Machine-learning estimates, not calculations

We ran estimated HSE06 on Ni at an interstitial site in the first coordination shell of a vacancy left by a missing Hf atom in m-HfO2 and found that its binding energy (positive if they attract) (Fermi level at mid-gap) is 3.99 eV. When a C_O substitution paired with a Sc_Al substitution in α-Al2O3 is calculated with ML-predicted HSE06, the pair binding energy (C_O(-1) + Sc_Al(0) → C_O–Sc_Al(-1)) is 0.21 eV.